Estimated by a model fitted to DFT

Calculations on NaYS2 (0001) on Th3N4 (0001) with surrogate r²SCAN+rVV10 yield a work of separation W_sep of 0.6 J/m2.